{"formula": "non-crystalline germanium-silicon-tellurium-selenium (52 at.% Ge, 19 at.% Si, 11 at.% Te and 18 at.% Se)", "xc": "ML-r²SCAN+D3", "remark": "a learned potential made the glass", "ΔE_form [eV atom⁻¹]": -0.03}
{"formula": "non-crystalline Si25.1Mg12.4O62.5", "xc": "ML-r2SCAN", "remark": "a learned potential made the glass", "ΔE_form [eV atom⁻¹]": -2.91}
{"formula": "non-crystalline Al28.1Si12O47.3N12.6", "xc": "ML-r2SCAN", "remark": "a learned potential made the glass", "ΔE_form [eV atom⁻¹]": -2.61}
{"formula": "non-crystalline arsenic-tellurium (23 at.% As and 77 at.% Te)", "xc": "ML-r²SCAN+D3", "remark": "a learned potential made the glass", "ΔE_form [eV atom⁻¹]": 0.12}
{"formula": "amorphous Ga53Al47 oxide", "xc": "ML-r2SCAN", "remark": "a learned potential made the glass", "ΔE_form [eV atom⁻¹]": -2.65}
{"formula": "amorphous As63Y37 oxide", "xc": "ML-r2SCAN", "remark": "a learned potential made the glass", "ΔE_form [eV atom⁻¹]": -2.55}
{"formula": "non-crystalline Mg23.7Si13.7Ti2.1La2.1O58.4", "xc": "ML-r2SCAN", "remark": "a learned potential made the glass", "ΔE_form [eV atom⁻¹]": -3.00}
{"formula": "non-crystalline germanium-tellurium-selenium (37 at.% Ge, 50 at.% Te and 13 at.% Se)", "xc": "ML-r²SCAN+D3", "remark": "a learned potential made the glass", "ΔE_form [eV atom⁻¹]": 0.02}
{"formula": "non-crystalline Si19.7Y8.9Sc5.2Ti3.3O54N8.8", "xc": "ML-r2SCAN", "remark": "a learned potential made the glass", "ΔE_form [eV atom⁻¹]": -2.97}
{"formula": "non-crystalline Si28Ti3.4Al2.4O66.3", "xc": "ML-r2SCAN", "remark": "a learned potential made the glass", "ΔE_form [eV atom⁻¹]": -2.95}
{"formula": "non-crystalline gallium-silicon-tellurium-selenium (5 at.% Ga, 4 at.% Si, 76 at.% Te and 15 at.% Se)", "xc": "ML-r²SCAN+D3", "remark": "a learned potential made the glass", "ΔE_form [eV atom⁻¹]": 0.02}
{"formula": "non-crystalline Al19.3La7Si6.7Ta4.1O63", "xc": "ML-r2SCAN", "remark": "a learned potential made the glass", "ΔE_form [eV atom⁻¹]": -3.21}
{"formula": "non-crystalline gallium-germanium-antimony-selenium (22 at.% Ga, 5 at.% Ge, 16 at.% Sb and 57 at.% Se)", "xc": "ML-r²SCAN+D3", "remark": "a learned potential made the glass", "ΔE_form [eV atom⁻¹]": -0.42}
{"formula": "amorphous Si83La17 oxide", "xc": "ML-r2SCAN", "remark": "a learned potential made the glass", "ΔE_form [eV atom⁻¹]": -3.05}
{"formula": "non-crystalline gallium-antimony-tellurium (2 at.% Ga, 32 at.% Sb and 66 at.% Te)", "xc": "ML-r²SCAN+D3", "remark": "a learned potential made the glass", "ΔE_form [eV atom⁻¹]": -0.01}
{"formula": "non-crystalline Si15.3Sc7.8Ti6.4Al6.1O64.3", "xc": "ML-r2SCAN", "remark": "a learned potential made the glass", "ΔE_form [eV atom⁻¹]": -3.13}
{"formula": "non-crystalline Si17.9Y15.3Sc3.3O63.6", "xc": "ML-r2SCAN", "remark": "a learned potential made the glass", "ΔE_form [eV atom⁻¹]": -3.37}
{"formula": "non-crystalline Si26.9Ta5.5O67.6", "xc": "ML-r2SCAN", "remark": "a learned potential made the glass", "ΔE_form [eV atom⁻¹]": -2.93}
{"formula": "amorphous Si58Y27Al15 oxide", "xc": "ML-r2SCAN", "remark": "a learned potential made the glass", "ΔE_form [eV atom⁻¹]": -3.18}
{"formula": "non-crystalline germanium-silicon-antimony-selenium (9 at.% Ge, 7 at.% Si, 15 at.% Sb and 69 at.% Se)", "xc": "ML-r²SCAN+D3", "remark": "a learned potential made the glass", "ΔE_form [eV atom⁻¹]": -0.19}
{"formula": "non-crystalline silicon-antimony-selenium-sulfur (19 at.% Si, 21 at.% Sb, 29 at.% Se and 31 at.% S)", "xc": "ML-r²SCAN+D3", "remark": "a learned potential made the glass", "ΔE_form [eV atom⁻¹]": -0.38}
{"formula": "non-crystalline germanium-antimony-selenium (39 at.% Ge, 21 at.% Sb and 40 at.% Se)", "xc": "ML-r²SCAN+D3", "remark": "a learned potential made the glass", "ΔE_form [eV atom⁻¹]": -0.06}
{"formula": "amorphous Sb61Al39 oxynitride with 23% N", "xc": "ML-r2SCAN", "remark": "a learned potential made the glass", "ΔE_form [eV atom⁻¹]": -1.81}
{"formula": "amorphous Se90Sr5Al5 oxide", "xc": "ML-r2SCAN", "remark": "a learned potential made the glass", "ΔE_form [eV atom⁻¹]": -1.57}